Approximate values: calculated results with some random noise added.

For a fluorine interstitial neighboring carbon substituting for oxygen in bixbyite indium oxide (remark: C_O–F_i(+3) can rearrange into a lower defect; C_O–F_i(+3) may not be converged; C_O–F_i(+2) can rearrange into a lower defect), the triple donor level (3+/2+) below Ec at the approximate DFT-HSE06 level of theory is about 0.29 eV.
Q: What is the approximate r2SCAN+rVV10 unrelaxed work of separation W_sep for ML SnS₂ on a 1T-TaSe₂ electrode? A: about 0.4 J/m2.
At the approximate DFT-r2SCAN level, the ΔEm for 3D migration for the selenium–vacancy pair moving on the arsenic sublattice in zincblende gallium arsenide (F-43m, no. 216, 2+ charge state) (remark: The guest and the vacancy have formal charges of one sign, so they may repel, and be kept together only by the definition) is about 2.60 eV.
Note that the approximate DFT-HSE06 metastable double donor level (2+/+) below Ec for silicon on the carbon site neighboring scandium substituting for silicon in 4H-silicon carbide is about 2.5 eV.
The approximate r2SCAN+rVV10 number for the W_sep of α-AlAsO₄(0001) grown on rhombohedral MgTiO₃(0001) is 1.50 J/m2.
Next is lithium in molybdenum at 600 K, where approximate DFT-r2SCAN puts the minimum segregation energy at about -0.8 eV.
Q: What is the approximate DFT-HSE06 Eb (Fermi energy at the valence band edge, energy released on pairing) for N on B's site next to Si on B's site in h-BN (P63/mmc) (remark: N_B(+2) may not be converged)? A: about -1.1 eV.
For R-3c Ga2O3(0001) on R-3m Bi2GeTe4(0001), the valence band discontinuity ΔEv (positive if higher in Ga₂O₃) at the approximate r2SCAN+rVV10 with HSE06 band edges level of theory is about -2.2 eV.
For monoclinic As₂Te₃(201) covered by stannite Cu₂CdSnTe₄(001), the approximate r2SCAN+rVV10 with HSE06 band edges conduction band discontinuity ΔEc (positive if higher in Cu₂CdSnTe₄) is about 0.2 eV.
Estimated barrier to migration along the (1 0 0) plane for the fluorine–vacancy pair moving on the oxygen sublattice in monoclinic hafnium oxide (P2₁/c, no. 14, 1+ charge state) (approximate DFT-HSE06): 3.44 eV.
Our approximate DFT-HSE06 estimate of the Eb (neutral pair from neutral constituents, energy released on pairing) for a hydrogen interstitial neighboring nitrogen substituting for oxygen in hexagonal lanthanum oxide (P-3m1, no. 164) is 4.0 eV.
For silicon substituting for hafnium neighboring fluorine substituting for oxygen in HfZrO₄ (HZO) (Pc, no. 7, ordered alloy), approximate DFT-HSE06 gives the Eb (neutral pair from neutral constituents, energy released on pairing) as 1.03 eV.
For PtTeS/CdPSe₃ bilayer, approximate r2SCAN+rVV10 with HSE06 band edges gives the conduction band discontinuity ΔEc (positive if higher in PtTeS) as about -1.03 eV.
The predicted interfacial segregation energy (Ge bulk reference) for In incorporated on Ge or Si sites at the boundary between the Ge layer and the underlying Si(110) (0.8 × 10¹⁴ atoms per square centimeter), using approximate DFT-r2SCAN, is 0.0 eV.
Note that the approximate HSE06 + spin-orbit coupling electron injection barrier shift for the sulfur dopant replacing silicon at film site 12, next to 4 Ti and 4 Si atoms, in sample 1 of an amorphous Ti₀.₃₃Si₀.₆₇ contact to silicon is about -0.05 eV.
Note on the In₀.₁₂₅Al₀.₁₈₇₅Ga₀.₆₈₇₅P–GaP heterointerface on GaP(001): conduction band discontinuity ΔEc (positive if higher in GaP) with approximate HSE06 + spin-orbit coupling is 0.11 eV.
Estimated conduction band discontinuity ΔEc (positive if higher in InAs₀.₃₇₅P₀.₆₂₅) for the Al₀.₅In₀.₅As–InP₀.₆₂₅As₀.₃₇₅ heterointerface on InP(001) (approximate HSE06 + spin-orbit coupling): -0.4 eV.
